Estimated by a model fitted to DFT

Pa-3 PdAs2(100) on P4/mmm NbRu(110) | surrogate r2SCAN+rVV10 | work of separation 3.33 J/m²
cubic Ir(111) grown on orthorhombic Ba2ZnSb2(010) | surrogate r2SCAN+rVV10 (remark: this method failed a lab check: work of separation) | work of separation 2.04 J/m²
cubic TiTc(110) grown on trigonal HfTe2(0001) | surrogate r2SCAN+rVV10 | work of separation 1.42 J/m²
orthorhombic TlF(001) grown on monoclinic ZnSiO3(100) | surrogate r2SCAN+rVV10 | work of separation 0.89 J/m²
Re(0001)/Sn-ended CaSnO3(010) (orthorhombic perovskite type) interface | surrogate r2SCAN+rVV10 (remark: this method failed a lab check: a work of adhesion's change between two substrates) | work of separation 2.59 J/m²
hexagonal YbSi2(11-20) grown on hexagonal MgB2(10-11) | surrogate r2SCAN+rVV10 | work of separation 1.96 J/m²
hexagonal InGaO3(10-12) grown on rhombohedral Sr2NI(10-11) | surrogate r2SCAN+rVV10 | work of separation 0.96 J/m²
Nb(110) on PdSi(111) (MnP structure) | surrogate r2SCAN+rVV10 (remark: this method has passed no lab check, and failed one on pairs that react) | work of separation 3.8 J/m²
orthorhombic Ni2Si(101) grown on cubic RuAl(111) | surrogate r2SCAN+rVV10 | work of separation 4.46 J/m²
Fm-3m LaS(100) on I4/mmm BaO2(001) | surrogate r2SCAN+rVV10 (remark: this method failed a lab check: work of separation) | work of separation 1.07 J/m²
cubic SmRh(110) grown on cubic LiTl(111) | surrogate r2SCAN+rVV10 | work of separation 1.72 J/m²
Fd-3m LaPt2(100) on Pm-3m ScRh3(100) | surrogate r2SCAN+rVV10 | work of separation 3.77 J/m²
trigonal IrGe4(0001) grown on SiC(111)B (F-43m) | surrogate r2SCAN+rVV10 (remark: this method failed a lab check: work of separation) | work of separation 3.11 J/m²
hexagonal Ti3Al(10-10) grown on tetragonal ZrSiO4(110) | surrogate r2SCAN+rVV10 (remark: this method failed a lab check: work of separation) | work of separation 2.15 J/m²
tetragonal Nb3B2(110) grown on tetragonal ZrO2(100) | surrogate r2SCAN+rVV10 (remark: this method failed a lab check: work of separation) | work of separation 2.16 J/m²
Fm-3m Al(100) on Fm-3m ScB12(100) | surrogate r2SCAN+rVV10 | work of separation 2.7 J/m²
Pmmn Cu3Al(001) on R-3m Ti5Al2C3(0001) | surrogate r2SCAN+rVV10 | work of separation 4.04 J/m²
hexagonal WN(0001) grown on tetragonal Gd2BiO2(001) | surrogate r2SCAN+rVV10 | work of separation 4.6 J/m²
orthorhombic CoGe2(111) grown on cubic Ca(110) | surrogate r2SCAN+rVV10 | work of separation 2.38 J/m²
cubic BaMoO3(100) grown on cubic TbMg(100) | surrogate r2SCAN+rVV10 | work of separation 3.13 J/m²
TaN(11-20) (P-62m) grown on cubic Si(110) | surrogate r2SCAN+rVV10 (remark: this method failed a lab check: work of separation) | work of separation 2.19 J/m²
cubic YZn(100) grown on triclinic Mg2V2O7(010) | surrogate r2SCAN+rVV10 (remark: this method failed a lab check: work of separation) | work of separation 2.7 J/m²
Pm-3m ZrRh3(100) on I4/mcm W2B(001) | surrogate r2SCAN+rVV10 | work of separation 6.5 J/m²
I4/m Nb5Te4(110) on Fm-3m ZrN(100) | surrogate r2SCAN+rVV10 | work of separation 1.05 J/m²
P4/mmm BaNb7O9(001) on F-43m InSb(100) | surrogate r2SCAN+rVV10 (remark: this method failed a lab check: work of separation) | work of separation 0.81 J/m²
Pm-3m FeNi3(110) on R-3m Ge4As2Te7(0001) | surrogate r2SCAN+rVV10 (remark: this method failed a lab check: work of separation) | work of separation 1.92 J/m²
tetragonal Nb3Si(100) grown on cubic Sr3SnO(100) | surrogate r2SCAN+rVV10 | work of separation 2.11 J/m²
hexagonal SrPd5(10-10) grown on tetragonal TaRu(111) | surrogate r2SCAN+rVV10 | work of separation 4.89 J/m²
Os(0001)/Sr-ended SrZrO3(101) (orthorhombic perovskite type) interface | surrogate r2SCAN+rVV10 (remark: this method failed a lab check: a work of adhesion's change between two substrates) | work of separation 0.92 J/m²
hexagonal Nb5N6(10-12) grown on tetragonal NbGa3(101) | surrogate r2SCAN+rVV10 | work of separation 2.61 J/m²
P4/mmm MnPt(110) on I4/mcm Co2B(110) | surrogate r2SCAN+rVV10 | work of separation 3.86 J/m²
AgMg(110)/Sr-ended SrHfO3(010) (orthorhombic perovskite type) interface | surrogate r2SCAN+rVV10 (remark: this method failed a lab check: a work of adhesion's change between two substrates) | work of separation 0.9 J/m²